| Formula | Functional | Remark | Schottky barrier to the conduction band [eV] |
|---|---|---|---|
| V(110) on Sr-ended SrZrO3(010) (orthorhombic perovskite structure) | ML-r²SCAN+rVV10 with HSE06 band edges | - | 0.80 |
| 1L PtSe2/Au(100) interface | ML-r²SCAN+rVV10 with HSE06 band edges | this method failed a lab check | 0.86 |